Surrogate-model predictions

Task: estimate the surrogate HSE06 result for Sc on Ga's site next to a vacancy of Ga in β-Ga2O3 (remark: shallow levels aren't counted).
Answer: -1/-2 transition level relative to the CBM (downward) 2.18 eV

Task: estimate the estimated HSE06 result for one Sc atom in place of a host Si atom adjacent to one S atom in place of a host O atom in quartz (SiO2) (space group P3221).
Answer: binding energy (positive if they attract) (S_O(+2) + Sc_Si(+1) → S_O–Sc_Si(+3)) 4.83 eV

Q: What does estimated r2SCAN give for migration of interstitial Cr in CaF2 (space group Fm-3m) (fluorite-type, charge 0)?
A: The migration barrier is 1.15 eV.

Task: estimate the ML-estimated HSE06 result for Fe on the Hf sublattice next to one Al atom in place of a host Hf atom in monoclinic HfO2.
Answer: binding energy with the Fermi level at mid-gap -0.06 eV

Task: estimate the ML-predicted HSE06 result for a complex of a Co_i interstitial and a Na_i interstitial in 3C-SiC.
Answer: binding energy (positive if they attract) (between neutral defects) -0.28 eV

Q: What does estimated r2SCAN give for Cu interstitial in charge state +1 in Sc2O3 (space group Ia-3) (bixbyite)?
A: The migration enthalpy is 0.78 eV.

Q: What does ML-HSE06 give for the Ta_Ga-Zr_Ga complex in zinc-blende GaAs?
A: The energy lowering upon pairing, Ta_Ga(+1) + Zr_Ga(+1) → Ta_Ga–Zr_Ga(+2) is -0.18 eV.

Task: estimate the surrogate r2SCAN result for interstitially diffusing S with charge +2 in rhombohedral LaAlO3.
Answer: energy barrier for diffusion (excluding formation) 1.66 eV